ML estimates for real and hypothetical materials (not simulated directly).

[an ML model of a dielectric-dependent hybrid + spin-orbit coupling] β-Al1.25In0.25Ga0.5O3/β-Al0.5Ga1.5O3 on β-Al1.5Ga0.5O3(001) (remark: this method failed a lab check): ΔE_c (β-Al₀.₅Ga₁.₅O₃ relative to β-Al₁.₂₅In₀.₂₅Ga₀.₅O₃) = -0.2 eV
[ML-r²SCANh] CaMg3Pa4O12 in P1 (remark: without LO-TO splitting): maximum zone-center phonon frequency (no LO-TO splitting) = 642 cm^-1
[ML-DFT (r2SCAN)] BaPdAs in #187: plasma energy ħω_p = 4.3 eV
[an ML model of a dielectric-dependent hybrid + spin-orbit coupling] junction between LaGaO₃ and Y₀.₅La₀.₅ScO₃, pseudomorphic on GdScO₃(001) (remark: this method failed a lab check): ΔE_v (LaGaO₃ relative to La₀.₅Y₀.₅ScO₃) = 0.0 eV
[ML-r²SCAN+rVV10] a-Ag₅₄Y₂₈Te₁₈ (remark: a learned potential made the glass): Young's modulus (Y) = 52 GPa
[ML-HSE06 + spin-orbit coupling] junction between InSb₀.₁₂₅P₀.₈₇₅ and Al₀.₆₂₅Ga₀.₃₇₅As₀.₄₃₇₅Sb₀.₅₆₂₅, pseudomorphic on AlP₀.₄₃₇₅Sb₀.₅₆₂₅(001) (remark: this method failed a lab check): ΔE_v (InP₀.₈₇₅Sb₀.₁₂₅ relative to Al₀.₆₂₅Ga₀.₃₇₅As₀.₄₃₇₅Sb₀.₅₆₂₅) = -0.3 eV
[an ML model of a learned potential] amorphous 72.6SiO₂·22.9Sc₂O₃·4.5Ta₂O₅: density = 3.1 g/cm³
[ML-r²SCAN+rVV10] HoAsSe₄ in #2: G-modulus = 12 GPa
[ML-r²SCAN+rVV10] C4H10Cl2Ge10Zn in C2/c: m_h = 1.7 mₑ
[ML-DFT (r2SCAN)] Rh3Lu on amorphous ZrO2 (remark: a learned potential made the glass; this method failed a lab check): effective work function (EWF) = 4.2 eV
[ML-r²SCAN+rVV10] C in #194, dilute limit of P doping: E_sol relative to the pure solute element = 5.0 eV
[ML-r²SCAN+U] C₂₁H₁₄O₂S in #4, (001) slab, from the bulk band edges: ionization energy = 5.2 eV